Machine-learning estimates for possibly hypothetical materials.

ML-r²SCAN+rVV10 with HSE06 band edges gives a Sc_Ga center in Y3GaTe6 (Cmc2_1, No. 36) (remark: further charges may be stable) a (0/1-) charge transition level below the CBM of 0.0 eV.
ML-DD-RSH-CAM gives Pd on In's site in Ca6Al3In3P10 (I-42m) (remark: further charges may be stable) a (0/1-) charge transition level below the CBM of 1.5 eV.
ML-r²SCAN with HSE06 band edges gives F vacancy in Zn2Pd2Rh3Au3F30 (Fm-3m) (remark: further charges may be stable) a (0/1-) charge transition level below the CBM of 0.0 eV.
ML-r²SCAN with HSE06 band edges gives a Zn_Se center in ordered BeTe0.5Se0.5 (I-42d, No. 122) (remark: further charges may be stable) a (0/1-) charge transition level below the CBM of 0.9 eV.